Formula & Space group & Case & Theory & Remark & Result \\
\hline
β-Al$_{1.25}$In$_{0.5}$Ga$_{0.25}$O$_{3}$/β-Y$_{2}$O$_{3}$ interface grown on β-Al$_{1.5}$In$_{0.25}$Ga$_{0.25}$O$_{3}$($\bar{2}$01) & - & - & an ML model of a dielectric-dependent hybrid with spin–orbit coupling & this method failed a lab check & VBM of β-Al$_{1.25}$In$_{0.5}$Ga$_{0.25}$O$_{3}$ relative to β-Y$_{2}$O$_{3}$ -0.02 eV \\
TlAg$_{2}$CeBr$_{6}$ & #148 & - & ML-r2SCAN+rVV10 & - & average electron effective mass 25.3 mₑ \\
NaRbV2O4F4 & P2/c & - & ML-r2SCAN & - & electronic part of the relative permittivity (ε$_{el}$) 3.01 \\
BaPdS$_{2}$ & #63 & As$_{\mathrm{S}}$ center & ML-r2SCAN+rVV10 with HSE06 band edges & further charges may be stable & (+1/0) donor level above the valence band 0.59 eV \\